crystal; space group; functional; low-frequency dielectric constant
ScBr3; C2/m; ML-r2SCAN and r2SCAN+rVV10; 7.1
ordered SnSe1.5S0.5; No. 6; ML-r²SCAN; 15.9
MgHf2O5; No. 63; ML-r2SCANh; 11.6
CoGa3O6; R3; ML-PBE0; 12.3